interface between ZrNi and 3C-SiC (110); ML-DFT-r2SCAN; interfacial energy: 1.58 J/m^2
interface between Ta2Co and SiGe (110); ML-DFT-r2SCAN; interfacial energy: 0.55 J/m^2